# Surrogate-model predictions for known or invented materials (not calculations)

Calculations on Na5La2Ta2TcO14 in P21/c with ML-HSE06, on the structure from r2SCAN yield an optical dielectric constant of 4.21.
Calculations on La6MoO12 in P3, no. 143 with ML-r2SCAN yield a r2SCAN-calculated ε_inf of 4.45.
Calculations on BiCrSbO6 in R-3m with ML-r2SCAN+U and HSE06 yield an optical dielectric constant of 6.19.
With ML-r2SCAN, we obtain for K3In(AsO4)2 in C2/m, no. 12 an optical dielectric constant of 2.87.
Calculations on RbCr2RhO8 in C2/m, no. 12 with ML-HSE06 yield an optical dielectric constant of 4.34.
With ML-r2SCAN, we obtain for CuAsSe2 in P3m1, no. 156 a r2SCAN-calculated ε_inf of 22.4.
Calculations on HfCr4Sn3I4F12 in P21, no. 4 with ML-HSE06 yield an optical dielectric constant of 3.86.
With ML-r2SCAN, we obtain for Nb3TeF3Br4 in P3m1, no. 156 a r2SCAN-calculated ε_inf of 5.59.
Calculations on CuSrNi4V4O16 in Fmm2, no. 42 with ML-HSE06, on the structure from r2SCAN+U yield an ε∞ (HSE06) of 4.31.
With ML-r2SCAN, we obtain for Rb9In4As7 in P-1, no. 2 an optical dielectric constant of 6.59.
With ML-HSE06, we obtain for V4Sn3GeO14 in P-3m1 an optical dielectric constant of 4.67.
With ML-HSE06, we obtain for Ca8HgGe15O40 in Pm, no. 6 an optical dielectric constant of 3.73.
Calculations on BaSrDyNbO6 in Pnma, no. 62 with ML-HSE06 yield an optical dielectric constant of 4.13.
Calculations on Cs2AsTe3 in P21/c, no. 14 with ML-r2SCAN and r2SCAN+rVV10 yield an optical dielectric constant of 6.34.
Calculations on C2H4N4O3S in P21/c, no. 14 with ML-HSE06 yield an optical dielectric constant of 2.62.
Calculations on ScAs3O9 in Cc, no. 9 with ML-HSE06 yield an optical dielectric constant of 2.84.
With ML-HSE06, we obtain for RbCuRuCl6 in P63mc an optical dielectric constant of 4.14.
With ML-HSE06, we obtain for Cs2NaFeF6 in Fm-3m, no. 225 an optical dielectric constant of 2.29.
Calculations on CaWO4 in C2/c, no. 15 with ML-HSE06 yield an optical dielectric constant of 3.58.
With ML-r2SCAN and r2SCAN+rVV10, we obtain for Li4ThBi2Te8 in C2/m an optical dielectric constant of 12.3.
With ML-r2SCAN and r2SCAN+rVV10, we obtain for LaBiZnO4 in Pca21 an optical dielectric constant of 5.04.
Calculations on SrSb2O4 in P42/mbc, no. 135 with ML-r2SCAN yield an optical dielectric constant of 3.89.
With ML-HSE06, we obtain for Ba2HgMoO6 in Fm-3m, no. 225 an optical dielectric constant of 5.16.
With ML-r2SCAN and r2SCAN+rVV10, we obtain for AgBi3S5 in C2/m an optical dielectric constant of 13.1.
With ML-HSE06, we obtain for Pb2RhF6 in P-3m1, no. 164 an optical dielectric constant of 3.52.
With ML-r2SCAN, we obtain for KCd(CO3)F in P-6c2, no. 188 a r2SCAN-calculated ε_inf of 2.50.
Calculations on CaZnTeO in R3m, no. 160 with ML-r2SCAN yield a r2SCAN-calculated ε_inf of 5.58.
Calculations on Rb3GaGeBi3F17 in P4/mmm, no. 123 with ML-HSE06 yield an optical dielectric constant of 2.54.
Calculations on BaCu2Se2 in Pnma with ML-r2SCAN yield a r2SCAN-calculated ε_inf of 9.1.
Calculations on H10C2Se4SO2 in Pc, no. 7 with ML-HSE06 yield an optical dielectric constant of 3.74.
Calculations on Ba2YScO5 in P63/mmc, no. 194 with ML-HSE06 yield an optical dielectric constant of 3.70.
With ML-r2SCAN, we obtain for Mn3Zn2Cd5O10 in I-42d, no. 122 a r2SCAN-calculated ε_inf of 5.55.